# Learned estimates of DFT results for possibly hypothetical materials

Within ML-r²SCAN+rVV10, the (100) surface plane of sodium zinc arsenate (NaZnAsO₄) (I4̄) is found to have an E_vac − E_VBM of 7.6 eV.
Within ML-r²SCAN on a learned potential's paths, Ba migration by the vacancy mechanism in BaV2O6 (C2/m) (charge: 2, path: the easiest) is found to have a migration energy ΔEm of 1.3 eV.
BaIn₂SnO₆ (C2/m) was studied in ML-hybrid DFT (HSE06), where its predicted VBM–CBM gap equals 3.8 eV.
Within ML-r²SCAN+rVV10, the KPuP₂S₇(100) surface (P2₁/c) is found to have an E_vac − E_VBM of 4.7 eV.
Within ML-DFT (r2SCAN), Na2NpAg6O2F10 (P1) is found to have an electron effective mass of 20 m0.
Within ML-r²SCAN+rVV10, hafnium carbonate (Hf(CO₃)₂) (I4̄2d) is found to have a predicted VBM–CBM gap of 5.0 eV.
Im-3m K(110) on F-43m BeSe(100), fit 2 was studied in ML-r²SCAN+rVV10 (remark: this method failed a lab check), where its interface separation energy equals 0.7 J m⁻².
Zr₅InPb₃ (P6₃/mcm) was studied in ML-DFT (r2SCAN), where its unscreened plasma frequency equals 2.6 eV.